Calculated results with some random noise added

Within approximate HSE, Ga on Si's site next to interstitial F in zinc-blende SiGe (F-43m) (an ordered alloy) (remark: Ga_Si–F_i can rearrange into a lower defect; F_i can rearrange into a lower defect) is found to have an E_bind for (Ga_Si-F_i)^2- formed from Ga_Si^- + F_i^- (positive if bound) of -0.62 eV.
Within approximate HSE, Mg on Al's site next to Mg on Al's site in rhombohedral LaAlO3 (R-3c) (remark: the host may rearrange around Mg_Al–Mg_Al(0)) is found to have an E_bind for neutral pair from neutral constituents (positive if bound) of 0.66 eV.